According to ML-HSE06+SOC, the MgxZn1−xO (x = 0.25)/InxAl1−xN (x = 0.3125) heterojunction on a (10−10) GaN substrate (remark: this method failed a lab check) has an electron barrier from the first layer into the second of -0.1 eV.
At the ML-HSE06+SOC level, the AlxGa1−xAs (x = 0.125)/Si1−xSnx (x = 0.125) heterojunction on a (110) Si0.5Ge0.5 substrate (remark: this method failed a lab check) shows an electron barrier from the first layer into the second of -0.5 eV.
According to ML-HSE06+SOC, the In0.125Al0.125Ga0.75As/InAs heterojunction on a (001) InP substrate (remark: this method failed a lab check) has an electron barrier from the first layer into the second of -0.4 eV.
At the ML-HSE06+SOC level, the In0.4375Ga0.5625As0.375Sb0.625/InxAl1−xP (x = 0.5625) heterojunction on a (001) GaAs substrate (remark: this method failed a lab check) shows an electron barrier from the first layer into the second of 0.3 eV.
According to ML-HSE06+SOC, the In0.3125Ga0.6875As0.3125Sb0.6875/InxGa1−xAs (x = 0.9375) heterojunction on a (001) AlSb substrate (remark: this method failed a lab check) has an electron barrier from the first layer into the second of -0.5 eV.
At the ML-HSE06+SOC level, GaAs0.0625P0.9375/GaAs on GaP(001) (remark: this method failed a lab check) shows an electron barrier from the first layer into the second of -0.1 eV.
At the ML-HSE06+SOC level, the InxGa1−xSb (x = 0.75)/InxAl1−xSb (x = 0.5625) heterojunction on a (001) In0.25Al0.75Sb substrate (remark: this method failed a lab check) shows an electron barrier from the first layer into the second of 0.6 eV.
According to ML-HSE06+SOC, the InxAl1−xAs (x = 0.625)/AlxGa1−xSb (x = 0.0625) heterojunction on a (001) GaSb substrate (remark: this method failed a lab check) has an electron barrier from the first layer into the second of 0.5 eV.
According to ML-HSE06+SOC, the GaSb/In0.5Ga0.5As0.5Sb0.5 heterojunction on a (110) GaSb substrate (remark: this method failed a lab check) has an electron barrier from the first layer into the second of -0.6 eV.
According to ML-HSE06+SOC, the InxGa1−xAs (x = 0.9375)/InAs1−xPx (x = 0.9375) heterojunction on a (001) InP substrate (remark: this method failed a lab check) has an electron barrier from the first layer into the second of 0.4 eV.
According to ML-HSE06+SOC, the In0.1875Al0.0625Ga0.75As/AlxGa1−xAs (x = 0.9375) heterojunction on a (110) ZnS0.4Te0.6 substrate (remark: this method failed a lab check) has an electron barrier from the first layer into the second of 0.6 eV.
According to ML-HSE06+SOC, the AlP1−xSbx (x = 0.5)/InAs heterojunction on a (110) In0.25Ga0.75As substrate (remark: this method failed a lab check) has an electron barrier from the first layer into the second of -0.6 eV.
According to ML-HSE06+SOC, In0.0625Al0.9375As0.625P0.375/In0.3125Al0.625Ga0.0625As on GaAs(110) (remark: this method failed a lab check) has an electron barrier from the first layer into the second of 0.1 eV.
According to ML-HSE06+SOC, In0.1875Al0.8125Sb/Al0.125Ga0.875Sb on GaSb(001) (remark: this method failed a lab check) has an electron barrier from the first layer into the second of -0.3 eV.
According to ML-HSE06+SOC, the Si1−xGex (x = 0.84375)/Si1−xGex (x = 0.9375) heterojunction on a (001) Si0.25Ge0.75 substrate (remark: this method failed a lab check) has an electron barrier from the first layer into the second of 0.0 eV.
According to ML-HSE06+SOC, the InAs1−xPx (x = 0.4375)/AlAs1−xPx (x = 0.25) heterojunction on a (110) InP substrate (remark: this method failed a lab check) has an electron barrier from the first layer into the second of 0.5 eV.